Values estimated by a neural network for real and hypothetical materials.

ML-DFT (LDA) run on cubic AlAu2Sc (No. 225), (110) facet finished: WF = 4.32 eV